ML estimates (not first-principles results):

- a-Se42Te35Ge12Sb11: ML-DFT-r2SCAN (remark: a learned potential made the glass) static dielectric constant 20.0
- Cu4ZnAl (Cmc21), (010) surface: ML-DFT-r2SCAN work function 4.63 eV
- Ag1 Ni2 S4 V1 (P-42m): ML-DFT-PBEsol resistivity at 300 K 85 μΩ cm
- ordered Mg0.75Zn0.25O (Pmmm), substitutional strontium impurity at the magnesium site: an ML model of the study of a defect (r2SCAN, against HSE06's band edges, with one trapped carrier's self-interaction removed) (remark: further charges may be stable) defect's formation energy in mid-gap, under the growth that favours it 2.62 eV
- bilayer PTeO4(OH): ML-r2SCAN+rVV10 (remark: this method failed a lab check) work of separation 0.359 J/m²
- a-Ti40Se32Zr28: ML-r2SCAN+rVV10 (remark: a learned potential made the glass) density 5.65 g/cm³
- In3 Pd2 (P3m1): ML-DFT-r2SCAN shear modulus 40.7 GPa
- Sb (0001) coating on pseudobrookite-structured Ta3N5 (110): ML-r2SCAN+rVV10 with HSE06 band edges electron barrier 0.56 eV
- HfSiS/HfSe2 monolayer contact: ML-r2SCAN+rVV10 with HSE06 band edges (remark: this method failed a lab check) electron barrier 0.25 eV
- Ba3 N1 (P63/mcm), (10-10) face: ML-r2SCAN+rVV10 surface energy 0.27 J/m²
- Ca1 Ge2 O8 Ta2 (C2/c): ML-DFT-r2SCAN (remark: without LO-TO splitting) highest zone-center phonon frequency 895 cm⁻¹
- U3SeS2 (P-3m1): ML-r2SCAN+rVV10 estimated band gap 0.00 eV